Approximate values from a learned model for possibly hypothetical materials (not first-principles results)

Fr2MgBr2Cl2 in I4/mmm by ML-r²SCAN => net magnetic moment 0.000 μB per atom
Bi₂SeTe₂ in P1, no. 1 by ML-r2SCAN and r2SCAN+rVV10 => highest polar longitudinal frequency 166 cm-1
CaW₂FeO₆ in C2/m, no. 12 by ML-r2SCAN+U => elastic constant (C11) 265 GPa
CuZnO2 in C2/m, at 300 K by ML-r2SCAN+U => lattice thermal conductivity in 100 nm grains 7.1 W/(m K)
ordered Sr₀.₅Ca₀.₅CuH₄ in I4̄, no. 82 by ML-r²SCAN => elastic constant (C11) 91 GPa
Pr₂Hf₂Al in C2/c, no. 15 by ML-r²SCAN => interband ε2 (1.5 eV) 30.0
GeC2N6H12F6 in C2/m by ML-r2SCAN+rVV10 shifted to the HSE06 gap => refractive index at 589 nm 1.54
La₃AuIn₂ in P4/mmm, no. 123 by ML-r²SCAN => elastic constant (C44) 27.8 GPa